ML-HSE06+SOC gives the InAs₁₋ₓPₓ (x = 0.5)/GaSb interface, pseudomorphic on InP(110) (remark: this method failed a lab check) a hole barrier from the first layer into the second of -0.96 eV. ML-HSE06+SOC gives the Ge/HgₓMg₁₋ₓS (x = 0.125) interface, pseudomorphic on Si₀.₂₅Ge₀.₇₅(001) (remark: this method failed a lab check) a hole barrier from the first layer into the second of 2.45 eV.